Crystal & Functional & Remark & Result \\
\hline
GaSb/InxAl1−xAs (x = 0.6875) heterostructure, (001) orientation, at the in-plane lattice constant of In0.125Al0.875Sb & ML-HSE06+SOC & this method failed a lab check & band offset VBM(GaSb) − VBM(In0.6875Al0.3125As) 0.57 eV \\
In0.875Al0.125As/Al0.375Ga0.625As0.8125P0.1875 on ZnSe(001) & ML-HSE06+SOC & this method failed a lab check & band offset VBM(In0.875Al0.125As) − VBM(Al0.375Ga0.625As0.8125P0.1875) 0.50 eV \\
In0.9375Ga0.0625As0.9375Sb0.0625/AlxGa1−xSb (x = 0.75) heterostructure, (001) orientation, at the in-plane lattice constant of In0.375Al0.625As & ML-HSE06+SOC & this method failed a lab check & band offset VBM(In0.9375Ga0.0625As0.9375Sb0.0625) − VBM(Al0.75Ga0.25Sb) -0.36 eV \\
AlxGa1−xP (x = 0.9375)/In0.3125Al0.6875As0.5625Sb0.4375 heterostructure, (110) orientation, at the in-plane lattice constant of InP & ML-HSE06+SOC & this method failed a lab check & band offset VBM(Al0.9375Ga0.0625P) − VBM(In0.3125Al0.6875As0.5625Sb0.4375) -0.84 eV \\
In0.0625Al0.9375As/Hg0.1875Cd0.3125Mg0.5S0.3125Se0.6875 on InP(001) & ML-HSE06+SOC & this method failed a lab check & band offset VBM(In0.0625Al0.9375As) − VBM(Hg0.1875Cd0.3125Mg0.5S0.3125Se0.6875) 0.91 eV \\
AlSb/Al0.25Ga0.75As0.125Sb0.875 heterostructure, (001) orientation, at the in-plane lattice constant of InP & ML-HSE06+SOC & this method failed a lab check & band offset VBM(AlSb) − VBM(Al0.25Ga0.75As0.125Sb0.875) -0.24 eV \\
AlxGa1−xAs (x = 0.0625)/Al0.6875Ga0.3125As0.25P0.75 heterostructure, (110) orientation, at the in-plane lattice constant of Si0.0625Ge0.9375 & ML-HSE06+SOC & this method failed a lab check & band offset VBM(Al0.0625Ga0.9375As) − VBM(Al0.6875Ga0.3125As0.25P0.75) 0.62 eV \\
Ge/Si0.28125Ge0.625Sn0.09375 heterostructure, (001) orientation, at the in-plane lattice constant of InP & ML-HSE06+SOC & this method failed a lab check & band offset VBM(Ge) − VBM(Si0.28125Ge0.625Sn0.09375) 0.15 eV \\